compound  space group  case  functional  remark  result
AgHg2InS4  Cm  (010) surface  ML-r2SCAN+rVV10  -  γ_surf 0.4 J/m2
ZnCo2Pt3  P4/mmm  -  ML-PBEsol  -  electron-phonon resistivity at 300 K 6 μΩ-cm
PtTe2 in contact with AlN(0001)  -  -  ML-r2SCAN with HSE06 band edges  this method failed a lab check  electron Schottky barrier 1.6 eV
FeLa2Zn4  R-3m  -  ML-r2SCAN  -  plasma frequency 2.3 eV
Sr2SeS  R3m  -  ML-r2SCAN+rVV10  without LO-TO splitting  maximum zone-center phonon frequency (no LO-TO splitting) 220 1/cm
GaPO3  P-31m  -  ML-HSE06  -  ε∞ 3.2
KV6O11  P21  -  ML-r2SCAN+U  -  B0 180 GPa
a-Ta2O5-SiO2-SrO (molar ratio 42.9:52.9:4.3)  -  -  ML-r2SCAN  a learned potential made the glass  energy of formation -3.0 eV atom⁻¹
CdS0.75Te0.25/InAs, (001) orientation, at the in-plane lattice constant of GaSb  -  -  ML-HSE06 with spin–orbit coupling  this method failed a lab check  conduction band offset (InAs relative to CdS0.75Te0.25) -0.5 eV
TaIr4Ge  Cmmm  -  ML-PBEsol  -  electron-phonon resistivity at 300 K 29 μΩ-cm
a-SiO2-Y2O3-MgO (molar ratio 63.2:17:19.9)  -  -  ML-HSE06  a learned potential made the glass  estimated electronic band gap taking tail states into account 5.7 eV
Ba3Si2O7  Ima2  neutral Ba vacancy, Ba-rich  ML-r2SCAN  -  formation enthalpy 9.7 eV
amorphous silicon titanium oxynitride (Si0.88Ti0.12O1.556N0.296)  -  -  ML-r2SCAN+rVV10  a learned potential made the glass  formation energy E_f -2.6 eV atom⁻¹
RbNaS  P4/nmm  -  ML-r2SCAN and r2SCAN+rVV10  -  ε∞ 3.3
crystalline Zr3HfN4 gate electrode on Al2O3  -  -  ML-r2SCAN  a learned potential made the glass; this method failed a lab check  WF_eff 4.0 eV
orthorhombic SrCaSi(100)/orthorhombic NiGe(101) interface  -  -  ML-r2SCAN+rVV10  this method failed a lab check  work of interfacial separation 1.9 J/m2
Ca2Sc2N2F  R-3m  -  ML-r2SCAN  -  estimated bandgap energy 0.0 eV
AlAs/Si0.09375Ge0.90625, (001) orientation, at the in-plane lattice constant of ZnSe  -  -  ML-HSE06 with spin–orbit coupling  this method failed a lab check  conduction band offset (Si0.09375Ge0.90625 relative to AlAs) 0.1 eV
MnGe2Se4  Cc  -  ML-r2SCAN  -  B0 21 GPa
CuInGeS4  I-4  -  ML-HSE06  -  estimated bandgap energy 2.4 eV
Zr3Mn3Zn3Te8S4  P3m1  -  ML-r2SCAN+U  without LO-TO splitting  maximum zone-center phonon frequency (no LO-TO splitting) 335 1/cm
Fe14H13BClF2P3O  P-1  -  ML-r2SCAN+rVV10  -  effective mass of holes 12 m_e
Zn0.8125Mg0.1875Se/Al0.8125Ga0.1875As0.5P0.5, (001) orientation, at the in-plane lattice constant of GaAs  -  -  ML-HSE06 with spin–orbit coupling  this method failed a lab check  valence band offset (Zn0.8125Mg0.1875Se relative to Al0.8125Ga0.1875As0.5P0.5) -0.5 eV
Rb3Tl2Cl9  R-3c  (01-12) facet, from the bulk band edges  ML-HSE06  -  valence band maximum below the vacuum level 8.2 eV
Sc2W3  I4/mmm  (1 0 3) facet  ML-r2SCAN  -  work function 3.6 eV
ZrCo4Sn  F-43m  -  ML-r2SCAN, quasi-harmonic to first order  -  average linear CTE at 300 K (r2SCAN) 13 ×10⁻⁶ K⁻¹
CuAu(101)/AlF3(10−10) (rhombohedral trifluoride type)  -  -  ML-r2SCAN+rVV10 with HSE06 band edges  -  electron Schottky barrier 2.8 eV
GdUO4F  P21/c  calculated at 300 K  ML-r2SCAN  -  lattice thermal conductivity κl in the absence of isotopic disorder 2.8 W/mK
ScRh2  P6/mmm  Rh–Sc antisite pair, charge: 0  ML-r2SCAN  -  defect formation energy E_form of a closely spaced antisite pair 2.6 eV
Ca2HfVC2N2  P63/mmc  -  ML-r2SCAN  -  B0 173 GPa
Mg2Ge3Zn  R-3m  (01-12) facet  ML-r2SCAN  -  γ_surf 0.7 J/m2
trigonal SnS2(0001)/tetragonal LiOH(001) interface  -  -  ML-r2SCAN+rVV10  this method failed a lab check  work of interfacial separation 0.2 J/m2